Estimates, from a fitted model

Table. ML-estimated electron effective mass [m0].
LiDyScGaS5, 0.92
Zr1.12Ir0.98Sb0.81B0.09, 0.494
thallium lead sulfide (Tl2Pb3S4), 0.329
Cd1.45In0.275Sc0.825Sn0.45O4, 0.310
Ga6SiS11, 0.314
sodium niobium sulfide (NaNbS3) (Pm-3m), 0.63
Li4P2Cd, 0.407
ClPd5IO5, 0.86